Estimates, from a fitted model

For each compound: ML-estimated Debye temperature Θ_D [kelvin]; ML-estimated linear thermal expansion coefficient [ppm/°C]; ML-estimated highest phonon frequency [wavenumbers]; ML-estimated bulk modulus B [GPa]; ML-estimated tensile modulus [GPa]
KCeIn = 157 24.3 159 22 28.3
Ca5LuRh2 = 210 18.9 209 39 43.1
Cd$_{2}$Sn = 176 21.5 109 46 43.3
YbCrOsAs$_{2}$ = 246 10.5 298 110 130
LaCoTe = 213 12.1 224 65 77
Ce2CdSi2 = 277 12.5 323 73 109
Nd$_{0.01}$Ce$_{0.99}$Rh$_{0.8}$Bi$_{2.03}$ = 178 14.0 175 76 82
Sr$_{2}$Zn$_{3}$CoSn$_{3}$ = 241 17.7 222 56 74
Li$_{3}$ScBr$_{6}$ = 201 35.1 318 19 28.1
CaCu$_{1.66}$Ag$_{0.2}$P$_{2}$ = 332 15.6 375 80 121
EuMg3 (Pm-3m) = 261 22.7 228 29 44.5
GaNaS$_{4}$Zn$_{2}$ = 304 10.0 379 56 59
AlIr2 = 321 8.6 340 280 275
Mn10In3 = 294 17.8 233 73 118
LaCuGe2 = 321 14.7 231 90 110
SiBTi$_{3}$ = 618 8.6 640 160 268